{"formula": "Mn3Zn18Ni10Pt5", "sg": "P31m", "xc": "ML-DFT (r2SCAN)", "width of hyperbolic range [eV]": 0.000}
{"formula": "AlGe", "sg": "P-1, triclinic", "xc": "ML-DFT (r2SCAN)", "width of hyperbolic range [eV]": 0.079}
{"formula": "Ba2AgCu6Pt", "sg": "R-3m", "xc": "ML-DFT (r2SCAN)", "width of hyperbolic range [eV]": 0.000}
{"formula": "In3Ag2PdLa3", "sg": "P-62m, hexagonal", "xc": "ML-DFT (r2SCAN)", "width of hyperbolic range [eV]": 0.000}
{"formula": "MgRu6V", "sg": "P4/mmm", "xc": "ML-DFT (r2SCAN)", "width of hyperbolic range [eV]": 0.000}
{"formula": "ZnRhCu", "sg": "P-3m1, trigonal", "xc": "ML-DFT (r2SCAN)", "width of hyperbolic range [eV]": 0.000}
{"formula": "Hf3Sn4Ge4W", "sg": "P4/nmm, tetragonal", "xc": "ML-DFT (r2SCAN)", "width of hyperbolic range [eV]": 0.000}
{"formula": "Y2Ru3Pd", "sg": "R-3m", "xc": "ML-DFT (r2SCAN)", "width of hyperbolic range [eV]": 0.000}
{"formula": "SnGaAg6", "sg": "P4/mmm, tetragonal", "xc": "ML-DFT (r2SCAN)", "width of hyperbolic range [eV]": 0.000}
{"formula": "CuAl5Ti5Sc6Sr", "sg": "Immm, orthorhombic", "xc": "ML-DFT (r2SCAN)", "width of hyperbolic range [eV]": 0.000}
{"formula": "ZnLaSrAs2", "sg": "P4/nmm, tetragonal", "xc": "ML-DFT (r2SCAN)", "width of hyperbolic range [eV]": 0.268}
{"formula": "ThGa6Bi8Rh7", "sg": "P4/mmm", "xc": "ML-DFT (r2SCAN)", "width of hyperbolic range [eV]": 0.000}
{"formula": "Zn3Co2Ni", "sg": "P-3m1, trigonal", "xc": "ML-DFT (r2SCAN)", "width of hyperbolic range [eV]": 0.000}
{"formula": "Mg3S2Ru7", "sg": "R-3m, rhombohedral", "xc": "ML-DFT (r2SCAN)", "width of hyperbolic range [eV]": 0.000}
{"formula": "La4ZrAs5", "sg": "I4", "xc": "ML-r2SCAN+rVV10", "width of hyperbolic range [eV]": 0.000}
{"formula": "AlScGe2", "sg": "I-4m2, tetragonal", "xc": "ML-DFT (r2SCAN)", "width of hyperbolic range [eV]": 0.000}
{"formula": "Ca6Sb8Pd3Pt", "sg": "I4mm, tetragonal", "xc": "ML-r2SCAN+rVV10", "width of hyperbolic range [eV]": 0.000}
{"formula": "AlLaBa", "sg": "R-3m, rhombohedral", "xc": "ML-DFT (r2SCAN)", "width of hyperbolic range [eV]": 0.000}
{"formula": "Li2Sr5Bi3P2", "sg": "I4/mmm", "xc": "ML-r2SCAN+rVV10", "width of hyperbolic range [eV]": 0.573}
{"formula": "MnAuAl2", "sg": "P21/m", "xc": "ML-DFT (r2SCAN)", "width of hyperbolic range [eV]": 0.000}
{"formula": "BiSnNb3YSe9", "sg": "Pm, monoclinic", "xc": "ML-r2SCAN+rVV10", "width of hyperbolic range [eV]": 0.079}
{"formula": "CoY4Si", "sg": "P4/mcc, tetragonal", "xc": "ML-DFT (r2SCAN)", "width of hyperbolic range [eV]": 0.000}
{"formula": "Ir2Rh6Ti", "sg": "C2/m, monoclinic", "xc": "ML-DFT (r2SCAN)", "width of hyperbolic range [eV]": 0.000}
{"formula": "Sn8CuSc4", "sg": "Pmm2, orthorhombic", "xc": "ML-DFT (r2SCAN)", "width of hyperbolic range [eV]": 0.000}
{"formula": "PdY3Si2", "sg": "Pnma, orthorhombic", "xc": "ML-DFT (r2SCAN)", "width of hyperbolic range [eV]": 0.000}
{"formula": "Y4CuIn3", "sg": "P4/mmm", "xc": "ML-DFT (r2SCAN)", "width of hyperbolic range [eV]": 0.000}
{"formula": "Ru5MnSi4", "sg": "P4/mmm, tetragonal", "xc": "ML-DFT (r2SCAN)", "width of hyperbolic range [eV]": 0.019}
{"formula": "Al4Nb3TmP6", "sg": "P6_3/mmc, hexagonal", "xc": "ML-DFT (r2SCAN)", "width of hyperbolic range [eV]": 0.002}
{"formula": "RhMg4Yb", "sg": "Pmma, orthorhombic", "xc": "ML-DFT (r2SCAN)", "width of hyperbolic range [eV]": 0.000}
{"formula": "AlZn3Pd4", "sg": "R-3m, rhombohedral", "xc": "ML-DFT (r2SCAN)", "width of hyperbolic range [eV]": 0.000}
{"formula": "Ga2Cu4Al3", "sg": "C2/m, monoclinic", "xc": "ML-DFT (r2SCAN)", "width of hyperbolic range [eV]": 0.000}
{"formula": "InCu3Pd4", "sg": "P4/mmm, tetragonal", "xc": "ML-DFT (r2SCAN)", "width of hyperbolic range [eV]": 0.000}